These calculated values have been blurred a little, so none is exact

When substitutional Ti on the Ni sublattice diffusing with a Ni vacancy in fluorite-type NiSi2 is calculated with approximate r2SCAN (remark: In r2SCAN the search met a form with two or more host atoms on other elements' sites, 1.3 eV under the path's top; The r2SCAN search in 96 sites also met a path whose top is at only about 2.2 eV), the diffusion barrier (at least along [1 0 1]) is 3.04 eV. We ran approximate r2SCAN on Sn(i)^0 in ZrSiO4 (zircon-type) and found that its long-range migration barrier (along [0 0 1]) is 0.21 eV. When migration of interstitial La in C [Fd-3m] (diamond-cubic, charge +3) is calculated with approximate HSE06 (remark: In r2SCAN, with 2 unpaired electrons, a form that isn't compact lies up to 1.6 eV below the one that the barrier counts from), the migration energy (in all three dimensions) is 2.59 eV. We ran approximate r2SCAN on He interstitial carrying total charge 0 in La2O3 (hexagonal) (remark: The lowest form's or the saddle's largest moves, in the smaller cell and then in HSE06, add up to over 0.8 Å, so HSE06's value is less sure) and found that its migration energy (within the (0 0 1) plane) is 1.24 eV. We ran approximate r2SCAN on Ta_Ti + V_Ti complex in the -3 charge state in TiO2 [P42/mnm] (rutile) and found that its energy barrier for diffusion (excluding formation) (along [0 0 1]) is 2.11 eV. We ran approximate r2SCAN on zinc migration by the interstitial mechanism in HfSiO4 [I41/amd] (zircon-type, charge +2) and found that its migration barrier (along [0 0 1]) is 0.76 eV. When C migration by the interstitial mechanism in In2O3 [Ia-3] (bixbyite, charge +4) is calculated with approximate HSE06, the migration enthalpy (in all three dimensions) is 1.77 eV. When the +1 state of Ag(i) in bulk 2H-WSe2 is calculated with approximate r2SCAN, the diffusion barrier (within the (0 0 1) plane) is 0.33 eV. When diffusing Pt interstitials carrying total charge 0 in Al2O3 (θ-phase) is calculated with approximate r2SCAN, the energy barrier for diffusion (excluding formation) (along [0 1 0]) is 0.61 eV. We ran approximate r2SCAN on Pd on interstitial sites in the +1 charge state in Si2N2O (orthorhombic, unpaired electrons: 1) and found that its migration barrier (along [0 0 1]) is 0.55 eV. When F_int, q = -1 in cuprite Cu2O is calculated with approximate r2SCAN (remark: The lowest form's or the saddle's largest moves, in the smaller cell and then in HSE06, add up to over 0.8 Å, so HSE06's value is less sure), the migration enthalpy (in all three dimensions) is 0.09 eV. We ran approximate HSE06 on diffusing Pd interstitials in charge state +2 in garnet Y3Al5O12 and found that its migration energy (in all three dimensions) is 1.06 eV. When interstitially diffusing B in Rh [Fm-3m] (fcc) is calculated with approximate r2SCAN, the migration barrier (in all three dimensions) is 2.05 eV. We ran approximate HSE06 on vacancy-mediated S diffusion in GeO2 [P3121] (α-quartz, on O's site, paired with a vacancy of O, charge 0) (remark: The program warned of excitonic_instability at the lowest form or on the highest hop, so an electronic state may not be the lowest; At the highest saddle the closed shell isn't the lowest electronic state) and found that its diffusion barrier (along [0 0 1]) is 4.1 eV. We ran approximate r2SCAN on the +2 state of Mn interstitial in ZrO2 (monoclinic, unpaired electrons: 3) (remark: If the spin changes on the way, to 5 unpaired electrons, the barrier in r2SCAN could be as low as 2.84 eV; If the spin changes on the way, to 5 unpaired electrons, the barrier in HSE06 could be as low as 2.46 eV) and found that its migration barrier (along [1 0 1]) is 3.29 eV. When vanadium migration by the interstitial mechanism in Ge [Fd-3m] (diamond-cubic, charge +1, unpaired electrons: 4) is calculated with approximate HSE06, the migration energy (Em) for three-dimensional transport is 0.96 eV.